Values estimated by a neural network for possibly hypothetical materials (not simulated directly).

According to ML-r2SCAN+U, NiScLuGeO$_{6}$ (space group R-3, rhombohedral) has a conduction-band effective mass of 7.2 mₑ.

At the ML-r2SCAN+U level, MoLaCa$_{2}$O$_{6}$ (space group P2$_{1}$/c, monoclinic) shows a conduction-band effective mass of 1.68 mₑ.

At the ML-r2SCAN+rVV10 level, Na5I4Cl (space group I4/mmm) shows a conduction-band effective mass of 0.32 mₑ.

At the ML-DFT-r2SCAN level, GaRbF$_{4}$ (space group R3m, rhombohedral) shows a conduction-band effective mass of 0.55 mₑ.

At the ML-r2SCAN+rVV10 level, AlInMgS$_{4}$ (space group P2/m, monoclinic) shows a conduction-band effective mass of 0.41 mₑ.

According to ML-DFT-r2SCAN, AlVO4 (space group P31m) has a conduction-band effective mass of 6.6 mₑ.

According to ML-r2SCAN+rVV10, C$_{4}$H$_{4}$F$_{3}$LiO$_{6}$S (space group P2$_{1}$/c, monoclinic) has a conduction-band effective mass of 6.5 mₑ.

At the ML-r2SCAN+rVV10 level, NpS$_{2}$Br$_{2}$ (space group C2/m, monoclinic) shows a conduction-band effective mass of 17.8 mₑ.

According to ML-r2SCAN+U, CrNi$_{4}$SbAu$_{9}$O$_{22}$ (space group P2$_{1}$/c, monoclinic) has a conduction-band effective mass of 3.8 mₑ.

At the ML-r2SCAN+U level, CaSbFeWO$_{6}$ (space group P1, triclinic) shows a conduction-band effective mass of 3.1 mₑ.

According to ML-DFT-r2SCAN, VAlSrO$_{5}$ (space group C2/c, monoclinic) has a conduction-band effective mass of 2.58 mₑ.

At the ML-DFT-r2SCAN level, V$_{2}$SnCaO$_{8}$ (space group P-3m1, trigonal) shows a conduction-band effective mass of 3.0 mₑ.

According to ML-r2SCAN+rVV10, YLuS$_{3}$ (space group Pnma, orthorhombic) has a conduction-band effective mass of 0.81 mₑ.

According to ML-DFT-r2SCAN, SnPbO$_{3}$ (space group R-3, rhombohedral) has a conduction-band effective mass of 0.77 mₑ.

At the ML-r2SCAN+rVV10 level, Sn$_{7}$Be$_{8}$GeP$_{16}$ (space group I-42d, tetragonal) shows a conduction-band effective mass of 0.45 mₑ.

According to ML-r2SCAN+rVV10, Rb$_{3}$TeF (space group P2/m, monoclinic) has a conduction-band effective mass of 0.33 mₑ.